# Output of a DFT surrogate for materials that may not exist

[ML-DFT-r2SCAN] CsRa3Si2Au2 in Aea2: magnetic moment per atom = 0.002 μ_B/atom
[ML-DFT-r2SCAN] NaVO3 (sodium metavanadate) in Pbcn: magnetic moment per atom = 0.000 μ_B/atom
[ML-DFT-r2SCAN] Ba3Mn4Hg2As4 in P-42c: magnetic moment per atom = 0.000 μ_B/atom
[ML-DFT-r2SCAN] Lu8Zr8O27 in P-4m2: magnetic moment per atom = 0.000 μ_B/atom
[ML-DFT-r2SCAN] TbAl14Cu9Ag in R-3m (remark: 4f moments left out): magnetic moment per atom = 0.000 μ_B/atom
[ML-r2SCAN+rVV10] Be2SnGeP4 in I-4: magnetic moment per atom = 0.000 μ_B/atom
[ML-r2SCAN+rVV10] Y4O4S3 in Amm2: magnetic moment per atom = 0.000 μ_B/atom
[ML-DFT-r2SCAN] Y2InN3 in Immm: magnetic moment per atom = 0.000 μ_B/atom